Estimates for ideal, clean interfaces

{"formula": "Fm-3m Co(100) on Pnma Co2Si(100)", "xc": "estimated r2SCAN+rVV10", "work of separation [J/m²]": 4.5}
{"formula": "P4/mbm Hf3Ge2 (111)/P63mc ZnO (10-10)", "xc": "estimated r2SCAN+rVV10", "remark": "this method failed a lab check: work of separation", "work of separation [J/m²]": 2.8}
{"formula": "P6/mmm YCu5(10-10) on Pbcn Rh2O3(100)", "xc": "estimated r2SCAN+rVV10", "remark": "this method failed a lab check: work of separation", "work of separation [J/m²]": 3.9}
{"formula": "F-43m BP (110)/Pnnm RuSb2 (101)", "xc": "estimated r2SCAN+rVV10", "work of separation [J/m²]": 1.5}
{"formula": "Fm-3m Pt (110)/P42/nmc HfO2 (001)", "xc": "estimated r2SCAN+rVV10", "remark": "this method failed a lab check: work of separation", "work of separation [J/m²]": 1.5}
{"formula": "Fm-3m NdTe (100)/Fm-3m ThN (111)", "xc": "estimated r2SCAN+rVV10", "work of separation [J/m²]": 1.7}
{"formula": "Pm-3m Ba3SnO (110)/Cmcm ScGe (001)", "xc": "estimated r2SCAN+rVV10", "work of separation [J/m²]": 0.8}
{"formula": "R3m BaTiO3 (11-20)/P21/c Ca3WO6 (010)", "xc": "estimated r2SCAN+rVV10", "work of separation [J/m²]": 2.5}
{"formula": "P6/mmm SrAg5 (10-10)/I41/amd TiO2 (101)", "xc": "estimated r2SCAN+rVV10", "remark": "this method failed a lab check: work of separation", "work of separation [J/m²]": 1.3}
{"formula": "P6/mmm YCu5 (0001)/P42/mnm TaO2 (100)", "xc": "estimated r2SCAN+rVV10", "work of separation [J/m²]": 2}
{"formula": "Fm-3m Rh(111) on P63/mmc Cd(0001)", "xc": "estimated r2SCAN+rVV10", "work of separation [J/m²]": 2.8}
{"formula": "Fm-3m NdSb (100)/Fd-3m Ca2Ta2O7 (100)", "xc": "estimated r2SCAN+rVV10", "remark": "this method failed a lab check: work of separation", "work of separation [J/m²]": 1}
{"formula": "Fm-3m Ni(110) on Cmc21 Ag5SbS4(110)", "xc": "estimated r2SCAN+rVV10", "remark": "this method failed a lab check: work of separation", "work of separation [J/m²]": 2.5}
{"formula": "Fm-3m Ni (100)/Pnma PtGe (011)", "xc": "estimated r2SCAN+rVV10", "work of separation [J/m²]": 3}
{"formula": "P-421c Pd4Se (110)/P-6m2 WC (10-11)", "xc": "estimated r2SCAN+rVV10", "work of separation [J/m²]": 4.4}
{"formula": "Im-3m K (100)/Pnma Ba3GeO (010)", "xc": "estimated r2SCAN+rVV10", "remark": "this method failed a lab check: work of separation", "work of separation [J/m²]": 0.5}
{"formula": "I4/mmm ZrAl3 (001)/P4/mmm TiAlN2 (001) [rock salt (100)]", "xc": "estimated r2SCAN+rVV10", "work of separation [J/m²]": 3.2}
{"formula": "Pm-3m LuMg (111)/R-3c Ga2O3 (10-11)", "xc": "estimated r2SCAN+rVV10", "remark": "this method failed a lab check: work of separation", "work of separation [J/m²]": 4}
{"formula": "Fm-3m Pd (111)/R-3m KSmS2 (10-14)", "xc": "estimated r2SCAN+rVV10", "remark": "this method failed a lab check: work of separation", "work of separation [J/m²]": 1.5}
{"formula": "Fd-3m ZrW2(110) on Pm-3m YbIn(110)", "xc": "estimated r2SCAN+rVV10", "work of separation [J/m²]": 3.3}
{"formula": "Pnma Cr3C (011)/Fm-3m ThN (100)", "xc": "estimated r2SCAN+rVV10", "work of separation [J/m²]": 3.1}
{"formula": "Pm-3m TbMg (100)/P63/mmc Ta2AlC (0001)", "xc": "estimated r2SCAN+rVV10", "work of separation [J/m²]": 3.3}
{"formula": "Fm-3m K2Te(110) on R-3m NaLuS2(10-14)", "xc": "estimated r2SCAN+rVV10", "work of separation [J/m²]": 0.5}
{"formula": "Fm-3m Mg2Si(110) on I-42d AgInSe2(101)", "xc": "estimated r2SCAN+rVV10", "work of separation [J/m²]": 1.1}